ML estimates for real and hypothetical materials (not first-principles results).

When a (110) slab of germanium disulfide (GeS₂) (Pna2₁, No. 33) is calculated with ML-r2SCAN, the predicted gap at face is 1.8 eV.
When ordered Mg₀.₇₅Zn₀.₂₅Te (I4̄2m, No. 121) (T/K = 300) is calculated with ML-r²SCAN+rVV10, the heat capacity weighted anharmonic linewidth percent of frequency is 0.8.
When a (101) slab of KNaScNbO₅ (P4/nmm, No. 129) is calculated with ML-r2SCAN, the predicted gap at face is 3.6 eV.
We ran ML-r2SCAN on UH₈C₆O₆ (P1̄, No. 2) (T/K = 300) and found that its lattice thermal conductivity in 100 nm grains is 1.5 W/(m K).
We ran ML-r2SCAN on TlIn(HPO₄)₂ (P2₁/c, No. 14) and found that its electron density of states mass is 1.4 m_e.
We ran ML-r2SCAN on Co₄W₃ (Cm, No. 8) and found that its states at the Fermi level is 0.70 per eV per atom.
We ran ML-r2SCAN on SeScGeS3 (Cmcm) and found that its elastic constant (C12) is 14 GPa.
When AlNi2Pt (P4/mmm) is calculated with ML-r2SCAN, the elastic constant (C33) is 299 GPa.
When Sc₉Ge₁₂Bi₃S₃₂ (P2/m, No. 10) is calculated with ML-r2SCAN, the predicted band gap with spin-orbit coupling is 0.8 eV.
We ran ML-HSE06 on C14H12Br2O2 (P1) and found that its net magnetic moment is 0.00 μB/atom.
When CaLu₂O₄ (Pnma, No. 62) is calculated with ML-r2SCAN, the net magnetic moment is 0.00 μB/atom.
When PdPt2Ag8 (Immm) is calculated with ML-r2SCAN, the formation energy with spin-orbit coupling is 0.0 eV/atom.
When Hf6Nb9Zn (Pm-3m) is calculated with ML-r2SCAN, the Young's modulus is 93 GPa.
We ran ML-r2SCAN on KAs4N7 (Pnma) and found that its Young's modulus is 120 GPa.
We ran ML-r²SCAN+U on CoRe₂O₈·4H₂O (P1̄, No. 2) and found that its electron density of states mass is 7 m_e.
We ran ML-r2SCAN on TiRh₃C (Pm3̄m, No. 221) and found that its density is 10 g/cm³.